Learned estimates of DFT results (not calculations):

When BiGaO3/Sr0.5Pb0.5Hf0.75Ti0.25O3 on PbSnO3(001) is calculated with an ML model of a dielectric-dependent hybrid with spin–orbit coupling (remark: this method failed a lab check), the electron barrier from the first layer into the second layer is 0.7 eV.
When a Ta-on-Y antisite defect in O18Ta3Y7 in P1 (in the growth that favours it most) is calculated with ML-r2SCAN with HSE06 band edges (remark: further charges may be stable), the defect formation energy at mid-gap is -2.0 eV.
We ran ML-r2SCAN with HSE06 band edges on the Ta/4H-SiC(0001) interface (remark: this method failed a lab check) and found that its electron barrier height is 0.8 eV.
When Li at the Ca position in CaP2SrZn in Cmc2_1 is calculated with ML-r2SCAN with HSE06 band edges (remark: further charges may be stable), the ε(0/-) − Ev is 0.0 eV.